Estimates from a network trained on simulations for possibly hypothetical materials (not calculations).

formula; functional; mass density [g/cc]
a-Ge44Sb11Te38Se7 (at.%); an ML model of a learned potential; 5.40